- Li17Co7Si7Se4S29 (Imma, No. 74): ML-DFT-r2SCAN effective mass of holes 4.0 m_0
- TaNi5 (C2/m): ML-r2SCAN+rVV10 B0 241 GPa
- BaAg2Te2 (P-3m1, No. 164): ML-r2SCAN and r2SCAN+rVV10 optical permittivity ε_opt 7.90
- I41/a CaZnF4(001) on P63/mmc K3Bi(0001): ML-r2SCAN+rVV10 with HSE06 band edges hole barrier from CaZnF4 into K3Bi -6.76 eV
- SrCu2Ag2F12 (Pn-3, No. 201): ML-r2SCAN+U estimated band gap Eg 0.74 eV
- trigonal Sc2C (0001)/tetragonal RuO2 (100) interface: ML-r2SCAN+rVV10 (remark: this method failed a lab check) interfacial work of separation 6.12 J m-2
- CaZnAl2 (Pnma, No. 62): ML-DFT-r2SCAN B0 59 GPa
- Sc2GeBe3 (C2221, No. 20), beryllium vacancy diffusion, path: the easiest: ML-r2SCAN on a learned potential's paths Em 1.21 eV
- LiAg6F12 (P-1, No. 2): ML-DFT-HSE06 estimated band gap Eg 1.55 eV
- (0001) Lu5Sn3 surface (P63/mcm, No. 193): ML-DFT-r2SCAN electron work function 2.80 eV
- SmCuSb2 (P4/nmm, No. 129): ML-DFT-r2SCAN rigidity modulus 33.4 GPa
- PtSi3 electrode on a-HfSiO4, with 7 interfacial O atoms per nm²: ML-DFT-r2SCAN (remark: a learned potential made the glass; this method failed a lab check) effective gate work function φm,eff 4.35 eV
- Na3TlBr6 (P21/c, No. 14): ML-r2SCAN+rVV10 rigidity modulus 8.9 GPa
- LaRu2 on O-terminated diamond(001): ML-r2SCAN with HSE06 band edges (remark: this method failed a lab check) n-type barrier height 3.88 eV
- amorphous In2O3-ZnO-Ga2O3 (41 mol% In2O3 and 8.2 mol% Ga2O3, balance ZnO): ML-r2SCAN+rVV10 (remark: a learned potential made the glass) Young's modulus E 104 GPa
- CsRbBa2P2O8 (Pnma), (101) surface, from the bulk band edges: ML-DFT-HSE06 ionization energy 5.84 eV